Surrogate-model predictions

| Crystal | Space group | System | Functional | Binding energy of the complex (energy released on pairing) for (P_O–vanadiumᵢ)⁶⁺ from P_O³⁺ + vanadiumᵢ³⁺ [eV] |
|---|---|---|---|---|
| orthorhombic hafnium oxide (HfO₂) | Pca2₁ | defect pair of a P-on-O substitution and an interstitial vanadium atom | estimated DFT-HSE06 | -0.64 |